## amorphous Ga-doped SiO$_{2}$ (23 cation % Ga)
ML-r²SCAN+rVV10 results
remark: a learned potential made the glass
energy of formation ΔE$_{f}$: -2.73 eV/atom

## amorphous W67Co21Ta12
ML-DFT-r2SCAN results
remark: a learned potential made the glass
energy of formation ΔE$_{f}$: 0.31 eV/atom

## a-Bi-La-Zr-W-O (cation ratio Bi:La:Zr:W = 48:29:12:11)
ML-r²SCAN+rVV10 results
remark: a learned potential made the glass
energy of formation ΔE$_{f}$: -2.44 eV/atom

## amorphous La73Si27 oxide
ML-r²SCAN+rVV10 results
remark: a learned potential made the glass
energy of formation ΔE$_{f}$: -3.58 eV/atom